interface of InAsP (P content 18.75%) with InAlSb (In content 18.75%) grown on GaSb(001) by ML-HSE06 with spin–orbit coupling (remark: this method failed a lab check) -> valence band offset ΔEv (positive if lower in the second layer) -0.39 eV
interface of ZnCdSe (Zn content 31.25%) with Al0.6875Ga0.3125As0.125Sb0.875 grown on Zn0.375Cd0.625Se(001) by ML-HSE06 with spin–orbit coupling (remark: this method failed a lab check) -> valence band offset ΔEv (positive if lower in the second layer) -1.34 eV
interface of InGaN (In content 25%) with InAlN (In content 25%) grown on ZnO(10−10) by ML-HSE06 with spin–orbit coupling (remark: this method failed a lab check) -> valence band offset ΔEv (positive if lower in the second layer) 0.35 eV
interface of Ge with SiGe (Ge content 15.625%) grown on Al0.5Ga0.5As(001) by ML-HSE06 with spin–orbit coupling (remark: this method failed a lab check) -> valence band offset ΔEv (positive if lower in the second layer) 0.52 eV
interface of Hg0.4375Zn0.25Cd0.3125Se with CdMgS (Cd content 50%) grown on CdS0.6875Te0.3125(001) by ML-HSE06 with spin–orbit coupling (remark: this method failed a lab check) -> valence band offset ΔEv (positive if lower in the second layer) 0.94 eV
interface of ZnCdSe (Zn content 31.25%) with HgTe grown on InP(001) by ML-HSE06 with spin–orbit coupling (remark: this method failed a lab check) -> valence band offset ΔEv (positive if lower in the second layer) -1.45 eV
interface of InAlN (In content 6.25%) with AlGaN (Al content 75%) grown on GaN(10−10) by ML-HSE06 with spin–orbit coupling (remark: this method failed a lab check) -> valence band offset ΔEv (positive if lower in the second layer) -0.12 eV
Al0.0625Ga0.9375As/InP on InP(001) by ML-HSE06 with spin–orbit coupling (remark: this method failed a lab check) -> valence band offset ΔEv (positive if lower in the second layer) 0.57 eV
In0.3125Ga0.6875As/In0.625Al0.375P on GaAs(001) by ML-HSE06 with spin–orbit coupling (remark: this method failed a lab check) -> valence band offset ΔEv (positive if lower in the second layer) 0.74 eV
interface of In0.75Al0.1875Ga0.0625As with InAsP (P content 18.75%) grown on InP(001) by ML-HSE06 with spin–orbit coupling (remark: this method failed a lab check) -> valence band offset ΔEv (positive if lower in the second layer) -0.08 eV
interface of In0.3125Al0.5625Ga0.125As with GaPSb (Sb content 62.5%) grown on AlAs0.6875Sb0.3125(001) by ML-HSE06 with spin–orbit coupling (remark: this method failed a lab check) -> valence band offset ΔEv (positive if lower in the second layer) -0.73 eV
interface of GaSb with HgMgS (Hg content 12.5%) grown on GaSb(001) by ML-HSE06 with spin–orbit coupling (remark: this method failed a lab check) -> valence band offset ΔEv (positive if lower in the second layer) 2.18 eV
InAs/Al0.25Ga0.75As0.9375P0.0625 on InP(001) by ML-HSE06 with spin–orbit coupling (remark: this method failed a lab check) -> valence band offset ΔEv (positive if lower in the second layer) 0.12 eV
interface of Cd0.4375Mg0.5625S0.9375Se0.0625 with InGaAs (In content 62.5%) grown on InP(110) by ML-HSE06 with spin–orbit coupling (remark: this method failed a lab check) -> valence band offset ΔEv (positive if lower in the second layer) -1.82 eV
interface of InAsP (P content 93.75%) with AlSb grown on GaSb(110) by ML-HSE06 with spin–orbit coupling (remark: this method failed a lab check) -> valence band offset ΔEv (positive if lower in the second layer) -0.49 eV
interface of InAsP (P content 81.25%) with In0.1875Al0.75Ga0.0625As0.6875Sb0.3125 grown on InP(001) by ML-HSE06 with spin–orbit coupling (remark: this method failed a lab check) -> valence band offset ΔEv (positive if lower in the second layer) -0.31 eV
In0.0625Al0.9375P/Al0.8125Ga0.1875As0.5Sb0.5 on Hg0.4375Mg0.5625S(110) by ML-HSE06 with spin–orbit coupling (remark: this method failed a lab check) -> valence band offset ΔEv (positive if lower in the second layer) -0.98 eV
In0.25Al0.1875Ga0.5625As/Al0.3125Ga0.6875As0.75P0.25 on Ge(110) by ML-HSE06 with spin–orbit coupling (remark: this method failed a lab check) -> valence band offset ΔEv (positive if lower in the second layer) 0.29 eV
Si0.0625Ge0.9375/Si0.53125Ge0.46875 on Si0.78125Ge0.21875(001) by ML-HSE06 with spin–orbit coupling (remark: this method failed a lab check) -> valence band offset ΔEv (positive if lower in the second layer) 0.50 eV
GaAs/GaAs0.3125P0.6875 on ZnSe(110) by ML-HSE06 with spin–orbit coupling (remark: this method failed a lab check) -> valence band offset ΔEv (positive if lower in the second layer) 0.23 eV
interface of InAlP (In content 50%) with InGaP (In content 62.5%) grown on GaAs(110) by ML-HSE06 with spin–orbit coupling (remark: this method failed a lab check) -> valence band offset ΔEv (positive if lower in the second layer) -0.35 eV
interface of HgCdSe (Hg content 50%) with AlPSb (Sb content 87.5%) grown on InAs(001) by ML-HSE06 with spin–orbit coupling (remark: this method failed a lab check) -> valence band offset ΔEv (positive if lower in the second layer) -0.63 eV
GaAs/In0.5Al0.5P on GaP(001) by ML-HSE06 with spin–orbit coupling (remark: this method failed a lab check) -> valence band offset ΔEv (positive if lower in the second layer) 0.82 eV
interface of In0.5625Al0.125Ga0.3125As with AlAsSb (Sb content 56.25%) grown on Ge(001) by ML-HSE06 with spin–orbit coupling (remark: this method failed a lab check) -> valence band offset ΔEv (positive if lower in the second layer) -0.18 eV